Calculated results with some random noise added

According to approximate HSE06, N on O's site next to Sc on Zr's site in monoclinic ZrO2 has a +1/-2 charge-state transition energy above the VBM of 2.14 eV.
At the approximate HSE06 level, Mg substituting for In paired with Si in place of one In atom in bixbyite In2O3 (remark: the host may rearrange around Mg_In–Si_In(+2)) shows a transition level above valence band (+2/+1) of 0.81 eV.